Calculated results with some random noise added

* zinc-blende ZnS (space group #216), diffusion of the Be_Zn-V_Zn complex, doubly negative: approximate r2SCAN meta-GGA migration barrier (in all three dimensions) 1.11 eV
* fcc Ir (space group #225), diffusion of the Ag_Ir-V_Ir complex: approximate r2SCAN meta-GGA migration barrier (in all three dimensions) 2.74 eV
* polar orthorhombic HfO₂ (space group #29), diffusion of interstitial bromine, singly negative: approximate r2SCAN meta-GGA (remark: In r2SCAN a form with the displaced host atom further from the guest, or the host further rearranged, lies up to 0.3 eV below the lowest compact form) migration barrier (along [0 0 1]) 1.09 eV
* tetragonal SnO (space group #129), diffusion of interstitial helium, net charge 0: approximate r2SCAN meta-GGA migration barrier (within the (0 0 1) plane) 1.03 eV
* WS2 (space group P63/mmc), Cl migration by the interstitial mechanism, bulk 2H, charge +1: approximate HSE06 hybrid DFT migration barrier (within the (0 0 1) plane) 0.51 eV
* zinc-blende BAs (space group #216), diffusion of the Te_As-V_As complex, doubly negative: approximate HSE06 hybrid DFT (remark: In r2SCAN the search met a form with two or more host atoms on other elements' sites, 8.0 eV under the path's top; The r2SCAN search in 64 sites also met a path whose top is at only about 7.8 eV; The program warned of excitonic_instability at the lowest form or on the highest hop, so an electronic state may not be the lowest) migration barrier (in all three dimensions) 9.11 eV
* fcc Au (space group #225), diffusion of the Pt_Au-V_Au complex: approximate r2SCAN meta-GGA migration barrier (in all three dimensions) 1.12 eV
* zinc-blende InP (space group #216), diffusion of interstitial magnesium, doubly positive: approximate r2SCAN meta-GGA migration barrier (in all three dimensions) 1.37 eV
* wurtzite BeO (space group #186), diffusion of the Li_Be-V_Be complex, triply negative: approximate HSE06 hybrid DFT (remark: The guest and the vacancy have formal charges of one sign, so they may repel, and be kept together only by the definition) migration barrier (within the (0 0 1) plane) 1.62 eV
* rutile GeO₂ (space group #136), diffusion of interstitial copper, singly positive: approximate HSE06 hybrid DFT migration barrier (along [0 0 1]) 0.31 eV
* tetragonal SrTiO₃ (space group #140), diffusion of interstitial gallium, triply positive: approximate HSE06 hybrid DFT migration barrier (in all three dimensions) 0.6 eV
* diamond-cubic Ge (space group #227), diffusion of interstitial zirconium, doubly positive, unpaired electrons: 2: approximate r2SCAN meta-GGA migration barrier (in all three dimensions) 1.98 eV
* monoclinic ZrO₂ (space group #14), diffusion of interstitial titanium, net charge +4: approximate HSE06 hybrid DFT migration barrier (along [1 0 1]) 2.12 eV
* ordered ferroelectric HfZrO₄ (space group #7), diffusion of interstitial arsenic, singly negative: approximate r2SCAN meta-GGA migration barrier (along [0 0 1]) 0.33 eV
* C (space group Fd-3m), Zn migration by the interstitial mechanism, diamond-cubic, charge +2: approximate r2SCAN meta-GGA migration barrier (in all three dimensions) 0.29 eV
* TiO2 (space group P42/mnm), B migration by the interstitial mechanism, rutile, charge +3: approximate HSE06 hybrid DFT migration barrier (along [0 0 1]) 0.36 eV